Machine-learning estimates, not calculations

Within surrogate HSE06, I migration by the interstitial mechanism in SnO (P4/nmm) (tetragonal, charge +1) is found to have a migration barrier of 0.72 eV.
Migration of the W_C–v_C pair in diamond-cubic carbon (q=0) was studied in ML-r²SCAN, where its migration barrier equals 8.6 eV.
Within ML-predicted HSE06, a complex of germanium substituting for lanthanum and an interstitial nitrogen atom (Ge_La–N_i) in hexagonal lanthanum sesquioxide is found to have a binding energy of the complex (isolated defects minus complex) for (Ge_La-N_i)^2- formed from Ge_La^- + N_i^- of 0.72 eV.
A complex of calcium substituting for aluminum and an interstitial lithium atom (Ca_Al–Li_i) in theta-aluminum(III) oxide was studied in ML-estimated HSE06 (remark: shallow levels aren't counted), where its (2+/+) charge transition level above the VBM equals 0.05 eV.
A complex of carbon substituting for nitrogen and zinc substituting for aluminum (CN–ZnAl) in wurtzite aluminium nitride (P63mc) was studied in ML-HSE06 (remark: shallow levels aren't counted), where its (2+/0) charge transition level above the VBM equals 1.11 eV.
Within ML-predicted r²SCAN, migration of the C_O–v_O pair in wurtzite zinc monoxide (q=-2) is found to have a migration barrier of 2.76 eV.
Within surrogate HSE06, a complex of copper substituting for gallium and a missing phosphorus atom (CuGa–VP) in zinc-blende gallium monophosphide (remark: shallow levels aren't counted) is found to have a (+/-) charge transition level above the VBM of 0.75 eV.
A complex of calcium substituting for gallium and lanthanum substituting for gallium (CaGa–LaGa) in wurtzite gallium mononitride was studied in ML-predicted HSE06 (remark: shallow levels aren't counted), where its (+/0) charge transition level above the VBM equals 0.22 eV.
A complex of germanium substituting for boron and sodium substituting for boron (GeB–NaB) in zinc-blende boron nitride was studied in ML-estimated HSE06, where its binding energy of the complex (isolated defects minus complex) for EF = Ev + Eg/2 equals 1.28 eV.
S on O's site next to Te on O's site in beta-Ga2O3 (C2/m) was studied in ML-HSE06, where its binding energy of the complex (isolated defects minus complex) for (S_O-Te_O)^0 formed from S_O^0 + Te_O^0 equals 0.2 eV.
A complex of molybdenum substituting for gallium and selenium substituting for arsenic (MoGa–SeAs) in zinc-blende gallium monoarsenide (F-43m) was studied in surrogate HSE06, where its binding energy of the complex (isolated defects minus complex) for neutral pair from neutral constituents equals 0.89 eV.
Within surrogate r²SCAN, zirconium hopping between interstitial positions in garnet Y3Al5O12 (q=+2) is found to have a migration barrier of 1.19 eV.
Within ML-predicted HSE06, Sr on Si's site next to interstitial F in alpha-quartz SiO2 (P3221) is found to have a binding energy of the complex (isolated defects minus complex) for (Sr_Si-F_i)^0 formed from Sr_Si^0 + F_i^0 of 2.3 eV.
Within surrogate r²SCAN, gold hopping between interstitial positions in monoclinic zirconium(IV) oxide (q=+2) is found to have a migration barrier of 3.17 eV.
Be on La's site next to Sn on Al's site in rhombohedral LaAlO3 (R-3c) was studied in surrogate HSE06, where its binding energy of the complex (isolated defects minus complex) for neutral pair from neutral constituents equals 4.78 eV.
Manganese hopping between interstitial positions in zinc-blende ZnTe (q=+1) was studied in ML-predicted r²SCAN, where its migration barrier equals 0.45 eV.